Machine-learning estimates, not calculations

[surrogate r2SCAN+rVV10] I-42d CdSnP2(100) on Pm-3m BaSnO3(100): W_sep = 1.01 J/m^2
[surrogate r2SCAN+rVV10] bcc W(110)/orthorhombic FeAl3Si2(100) interface: W_sep = 3.92 J/m^2
[surrogate r2SCAN+rVV10] hexagonal V2AlC(0001)/trigonal Ti6O(0001) interface: W_sep = 5.22 J/m^2
[surrogate r2SCAN+rVV10] cubic ScPt3(111)/WC-type MoP(0001) interface: W_sep = 4.58 J/m^2
[surrogate r2SCAN+rVV10] tetragonal Y2Ge2O7(001)/β-CdUO4(010) interface: W_sep = 1.01 J/m^2
[surrogate r2SCAN+rVV10] Pb(001)/ZrO2(−111) (baddeleyite structure) (remark: this method failed a lab check: a work of adhesion's change between two substrates): W_sep = 0.45 J/m^2
[surrogate r2SCAN+rVV10] R-3m Y2C(0001) on P6/mmm NdGa2(0001): W_sep = 2.49 J/m^2
[surrogate r2SCAN+rVV10] hexagonal Ti2InN(10-10)/tetragonal NbTe4(110) interface: W_sep = 0.96 J/m^2
[surrogate r2SCAN+rVV10] Fm-3m Cu(111) on Fd-3m YNi2(110): W_sep = 3.4 J/m^2
[surrogate r2SCAN+rVV10] hexagonal BaAg5(0001)/ε-GaSe(0001) interface (remark: this method failed a lab check: work of separation): W_sep = 0.57 J/m^2